Within ML-DFT (r2SCAN), Bi2Cu5Sc4O14 (#2) is found to have a valence-band density-of-states effective mass of 6.7 m0.

B26H22O10 (#2) was studied in ML-r2SCAN+rVV10, where its valence-band density-of-states effective mass equals 8.5 m0.

Within ML-DFT (r2SCAN), Cu2NbO4F (#129) is found to have a valence-band density-of-states effective mass of 5.3 m0.

Within ML-r2SCAN+U+rVV10, NaLiMoCl6 (#163) is found to have a valence-band density-of-states effective mass of 4.7 m0.

Rb2B2NiCl6 (#2) was studied in ML-r2SCAN+U+rVV10, where its valence-band density-of-states effective mass equals 7.3 m0.

Li5Ta2V3Te3O24 (#146) was studied in ML-DFT (r2SCAN), where its valence-band density-of-states effective mass equals 10.4 m0.

BiUMoO6 (P-31c) was studied in ML-r2SCAN+U, where its valence-band density-of-states effective mass equals 3.05 m0.

Within ML-DFT (r2SCAN), Gd2Y2HfPbSe9 (#156) is found to have a valence-band density-of-states effective mass of 0.86 m0.

Within ML-HSE06 with spin–orbit coupling, CrSbTe3 (#62) is found to have a valence-band density-of-states effective mass of 0.55 m0.

(CH4)(C3) (#53) was studied in ML-r2SCAN+rVV10, where its valence-band density-of-states effective mass equals 4.6 m0.

Within ML-r2SCAN+U, CrMoAs3WO13 (#25) is found to have a valence-band density-of-states effective mass of 4.5 m0.

CsB9H14 (#2) was studied in ML-DFT (r2SCAN), where its valence-band density-of-states effective mass equals 12.5 m0.

Hf10Rb16As4O7Zn (#2) was studied in ML-r2SCAN+rVV10, where its valence-band density-of-states effective mass equals 5.7 m0.

LaCrS4 (P21/c) was studied in ML-r2SCAN+U, where its valence-band density-of-states effective mass equals 3.32 m0.

Sr4Al6WO16 (#14) was studied in ML-DFT (r2SCAN), where its valence-band density-of-states effective mass equals 8.2 m0.

Within ML-r2SCAN+rVV10, Rb3Y2ScTe6 (#12) is found to have a valence-band density-of-states effective mass of 0.93 m0.

Within ML-r2SCAN+rVV10, Tc2SnSb2PbI12 (#167) is found to have a valence-band density-of-states effective mass of 2.43 m0.

Within ML-r2SCAN+rVV10, Si7H15N3O5 (#2) is found to have a valence-band density-of-states effective mass of 7.7 m0.

FrVOF3 (#2) was studied in ML-r2SCAN+U, where its valence-band density-of-states effective mass equals 22.4 m0.

Within ML-DFT (r2SCAN), NaGaO2 (R-3m) is found to have a valence-band density-of-states effective mass of 10.8 m0.

RbTlAg2Cl4 (#97) was studied in ML-r2SCAN+rVV10, where its valence-band density-of-states effective mass equals 1.66 m0.

EuY2S4 (#62) was studied in ML-DFT (r2SCAN), where its valence-band density-of-states effective mass equals 28.0 m0.

Ta4Pd5Sb5 (#82) was studied in ML-DFT (r2SCAN), where its valence-band density-of-states effective mass equals 4.5 m0.

ThH2Se (#2) was studied in ML-DFT (r2SCAN), where its valence-band density-of-states effective mass equals 1.28 m0.

Within ML-r2SCAN+rVV10, Sr2SnAs6Se12 (#9) is found to have a valence-band density-of-states effective mass of 2.49 m0.

Within ML-r2SCAN+rVV10, C14H14ClSi (#2) is found to have a valence-band density-of-states effective mass of 6.7 m0.

ScNiAs (#216) was studied in ML-DFT (r2SCAN), where its valence-band density-of-states effective mass equals 1.09 m0.

Within ML-r2SCAN+rVV10, C16H12BrNSi (#2) is found to have a valence-band density-of-states effective mass of 7.6 m0.

Within ML-r2SCAN+rVV10, C8H18N2O4 (C2/m) is found to have a valence-band density-of-states effective mass of 8.9 m0.

P2S5 (#157) was studied in ML-DFT (r2SCAN), where its valence-band density-of-states effective mass equals 4.9 m0.

CaZn6Cu3PdWO15 (P-3m1) was studied in ML-DFT (r2SCAN), where its valence-band density-of-states effective mass equals 5.8 m0.

Within ML-r2SCAN+U, Ba7Cr(CdS3)6 (#2) is found to have a valence-band density-of-states effective mass of 4.3 m0.